Estimated by a model fitted to DFT

rhombohedral CaPtF6(01-12) with an orthorhombic TiGe2(010) overlayer by ML-predicted r²SCAN+rVV10 (remark: this method failed a lab check: work of separation) → ideal work of separation 1.56 J m⁻²
cubic Si(100) with a cubic YIr2(110) overlayer by ML-predicted r²SCAN+rVV10 (remark: this method failed a lab check: work of separation) → ideal work of separation 4.13 J m⁻²
cubic VH2(111) with a bcc Li(111) overlayer by ML-predicted r²SCAN+rVV10 → ideal work of separation 1.52 J m⁻²
P63/mmc Ti(10-10) on P63/mmc Zr2N2S(0001) by ML-predicted r²SCAN+rVV10 (remark: this method failed a lab check: work of separation) → ideal work of separation 3.91 J m⁻²
orthorhombic LaAsTe(001) with a CaCu5-type ThIr5(10-10) overlayer by ML-predicted r²SCAN+rVV10 (remark: this method failed a lab check: work of separation) → ideal work of separation 2 J m⁻²
rhombohedral AgScO2(01-12) with a cubic YH2(111) overlayer by ML-predicted r²SCAN+rVV10 (remark: this method failed a lab check: work of separation) → ideal work of separation 1.36 J m⁻²
hexagonal Co(10-10) with a tetragonal Nb4N5(100) overlayer by ML-predicted r²SCAN+rVV10 → ideal work of separation 2.49 J m⁻²
P63/mmc La(0001) on I4/mmm TaNi2(001) by ML-predicted r²SCAN+rVV10 → ideal work of separation 3.57 J m⁻²
α-V2C(111) with a tetragonal FePt(100) overlayer by ML-predicted r²SCAN+rVV10 → ideal work of separation 4.89 J m⁻²
tetragonal CoPt(101) with a D03 Fe3Al(110) overlayer by ML-predicted r²SCAN+rVV10 → ideal work of separation 4.5 J m⁻²
orthorhombic LaYO3(110) with a rhombohedral Pt2Te3(0001) overlayer by ML-predicted r²SCAN+rVV10 (remark: this method failed a lab check: work of separation) → ideal work of separation 0.37 J m⁻²
Pm-3m LaCd(100) on P63/mmc VP(10-10) by ML-predicted r²SCAN+rVV10 → ideal work of separation 2.5 J m⁻²
Fm-3m CoSi2(111) on Pm-3m LuMg(100) by ML-predicted r²SCAN+rVV10 → ideal work of separation 3.55 J m⁻²
F-43m YNiBi(110) on Pnnm RuSb2(110) by ML-predicted r²SCAN+rVV10 → ideal work of separation 1.7 J m⁻²
AlB2-type YSi2(10-11) with a delafossite PtCoO2(0001) overlayer by ML-predicted r²SCAN+rVV10 → ideal work of separation 5.23 J m⁻²
P6/mmm TiB2(10-11) on P21/c Ca3WO6(10-1) by ML-predicted r²SCAN+rVV10 (remark: this method failed a lab check: work of separation) → ideal work of separation 2.04 J m⁻²
β-W(111) with a cubic Mo3Si(111) overlayer by ML-predicted r²SCAN+rVV10 → ideal work of separation 6.66 J m⁻²
Pb(111) on Na2O(111) (antifluorite structure) by ML-predicted r²SCAN+rVV10 (remark: this method failed a lab check: a work of adhesion's change between two substrates) → ideal work of separation 0.43 J m⁻²
cubic LaPb3(100) with a η′-Cu6Sn5(100) overlayer by ML-predicted r²SCAN+rVV10 → ideal work of separation 1.55 J m⁻²
Cmcm Hf3AlN(010) on I4/mmm TiH2(101) by ML-predicted r²SCAN+rVV10 → ideal work of separation 2.73 J m⁻²
Os(0001) on BaO(001) (rock salt structure) by ML-predicted r²SCAN+rVV10 (remark: this method failed a lab check: a work of adhesion's change between two substrates) → ideal work of separation 0.86 J m⁻²
Y2SiO5(−111)/CuAu(101) interface by ML-predicted r²SCAN+rVV10 (remark: this method failed a lab check: a work of adhesion's change between two substrates) → ideal work of separation 1.03 J m⁻²
Pm-3m CsBr(110) on Pbcn Rh2O3(001) by ML-predicted r²SCAN+rVV10 → ideal work of separation 0.86 J m⁻²
Cu(111) on SrHfO3(001) (orthorhombic perovskite structure) by ML-predicted r²SCAN+rVV10 (remark: this method failed a lab check: a work of adhesion's change between two substrates) → ideal work of separation 1.15 J m⁻²